AlSb(001) with a Fe$_3$Si overlayer; ML-r2SCAN with HSE06 band edges (remark: this method failed a lab check); Φ$_{Bn}$ 0.96 eV
Y4N2O3 (C2/m); ML-r2SCAN+rVV10; estimated E$_{gap}$ 2.30 eV
Y$_2$CuGe$_2$ (P4/mbm, no. 127), (210) face; ML-DFT (r2SCAN); surface energy σ 1.23 J/m^2
barium ditelluride (I4/mcm, no. 140), N$_{\mathrm{Te}}$ center; ML-r2SCAN+rVV10 with HSE06 band edges (remark: further charges may be stable); acceptor ionization energy (0/1-) 0.24 eV
Ge$_{23}$Si$_{32}$As$_{36}$Se$_9$ glass (at.%); ML-hybrid DFT (HSE06) (remark: a learned potential made the glass); estimated gap without tail states 1.76 eV
K$_2$GeMoO$_6$ (Ima2, no. 46); ML-DFT (r2SCAN); estimated E$_{gap}$ 3.32 eV
Er$_3$SiTe$_2$ (Immm, no. 71), (013) face; ML-r2SCAN+rVV10; WF 3.29 eV
La$_3$PSe$_2$ (Immm, no. 71); ML-hybrid DFT (HSE06); estimated E$_{gap}$ 0.00 eV
bcc molybdenum, dilute Sn solute; ML-DFT (r2SCAN); dissolution energy from the elemental solute 0.58 eV
HfTi$_2$O$_6$ (P4$_2$/mnm, no. 136); ML-DFT (r2SCAN); total (electronic + ionic) dielectric constant 104
BaS2 (C2/c), N on S's site; ML-r2SCAN+rVV10 with HSE06 band edges (remark: further charges may be stable); acceptor ionization energy (0/1-) 1.94 eV
rhenium (P6$_3$/mmc, no. 194), dilute Nb solute; ML-DFT (r2SCAN); dissolution energy from the elemental solute -0.19 eV